# Output of a DFT surrogate for materials that may not exist

| Crystal | Symmetry | Case | Functional | Remark | Ionization potential [eV] |
|---|---|---|---|---|---|
| LiMgAsSe4(100) slab | I-4 | - | ML-DFT-r2SCAN | - | 6.04 |
| Ag2MoF5(100) slab | C2/c | - | ML-r2SCAN+U | - | 5.85 |
| HoH2I(0001) slab | R-3m | - | ML-r2SCAN+rVV10 | 4f levels left out | 5.30 |
| CsRbSnSe2S(110) slab | C2/m | - | ML-r2SCAN+rVV10 | - | 4.68 |
| Cd9Te7Se2(110) slab | P-4m2 | - | ML-r2SCAN+rVV10 | - | 5.63 |
| TlSn2Br5(001) slab | I4/mcm | - | ML-r2SCAN+rVV10 | - | 6.10 |
| alpha-Ca3N2(111) slab | - | - | ML-DFT-r2SCAN | - | 2.33 |
| Ho4Cr3W3O24(0001) slab | R-3m | - | ML-DFT-r2SCAN | 4f levels left out | 8.48 |
| NaGaTeSe | Cc | (22-1) surface | ML-r2SCAN+rVV10 | - | 5.36 |
| CoAl2Se4(112) slab | P-42m | - | ML-DFT-r2SCAN | - | 5.89 |
| Al3Ga2As5(11-20) slab | P3 | - | ML-DFT-r2SCAN | - | 5.44 |
| MgNiCo3O8(0001) slab | R-3m | - | ML-DFT-r2SCAN | - | 5.00 |
| SrCa3Te4(010) slab | Cmmm | - | ML-r2SCAN+rVV10 | - | 4.78 |
| CdIn2GeN4(110) slab | Pmn2_1 | - | ML-r2SCAN+rVV10 | - | 5.24 |
| Rb6CaGe3Se11(011) slab | P-1 | - | ML-r2SCAN+rVV10 | - | 4.47 |
| Na3Ce2NpS6(131) slab | C2/m | - | ML-DFT-r2SCAN | - | 3.13 |
| Cs2RbAlF6(110) slab | Fm-3m | - | ML-DFT-r2SCAN | - | 7.27 |
| Na2NbTlS4(110) slab | I-43m | - | ML-DFT-r2SCAN | - | 5.45 |
| ZrN3F2(001) slab | P-1 | - | ML-r2SCAN+rVV10 | - | 6.63 |
| Cr2Ag4GeBF16(100) slab | Fm-3m | - | ML-r2SCAN+U | - | 6.58 |
| ZnGaAlSb2S(051) slab | Imm2 | - | ML-DFT-r2SCAN | - | 5.09 |
| Ca2Zr4Mn12Si3(10-1) slab | C2 | - | ML-DFT-r2SCAN | - | 3.60 |
| TiNbSbO6(010) slab | Pna2_1 | - | ML-DFT-r2SCAN | - | 7.03 |
| YNbO3(010) slab | Pca2_1 | - | ML-r2SCAN+rVV10 | - | 3.44 |
| ScWN3 | P21/m | (001) surface | ML-DFT-r2SCAN | - | 6.35 |
| NiGeO2 | P21 | (11-1) surface | ML-r2SCAN+U+rVV10 | - | 5.42 |
| C7H7IO(111) slab | Pca2_1 | - | ML-r2SCAN+U+rVV10 | - | 5.56 |
| CuFe2GeC2O4Cl12 | C2/c | (100) surface | ML-r2SCAN+U+rVV10 | - | 7.72 |
| Mg3ZnO4(010) slab | Pmn2_1 | - | ML-r2SCAN+rVV10 | - | 5.95 |
| CaCu7Ag3I8Cl4(11-20) slab | R3m | - | ML-r2SCAN+rVV10 | - | 5.28 |
| TlAgTe(001) slab | P4/nmm | - | ML-r2SCAN+rVV10 | - | 3.88 |
| Fe(IO3)2(10-1) slab | P2_1/c | - | ML-r2SCAN+U+rVV10 | - | 6.55 |